Surrogate-model predictions.

## orthorhombic Na2Ca2(SO4)3 (Pbcn, No. 60), copper-on-calcium substitution
ML-r²SCAN with HSE06 band edges results
remark: further charges may be stable
(+/0) CTL above the VBM: 0.73 eV

## a-(HfO2)0.635(Ta2O5)0.114(ZrO2)0.168(Al2O3)0.084
ML-r²SCAN+rVV10 results
remark: a learned potential made the glass
elastic modulus: 138 GPa